Rough figures, taken from calculations and perturbed at random.

The approximate r²SCAN+rVV10 with HSE06 band edges result for the valence band offset E_v(Sr3P2O8) − E_v(BaSiN2) of Sr3P2O8(01-12) grown on BaSiN2(010) is -4.11 eV.
If you need the valence band offset E_v(Nb2O5) − E_v(BaNiF6) for Nb2O5(111) grown on BaNiF6(10-10), approximate r²SCAN+rVV10 with HSE06 band edges gives about 2.9 eV.
The approximate r²SCAN+rVV10 with HSE06 band edges value of the valence band offset E_v(Bi2MoO6) − E_v(KN3) for Bi2MoO6(110) grown on KN3(112) is about -0.97 eV.
Our approximate r²SCAN+rVV10 with HSE06 band edges estimate of the valence band offset E_v(TiO2) − E_v(SrMoO4) for TiO2(112) (I41/amd) grown on SrMoO4(001) is 0.74 eV.
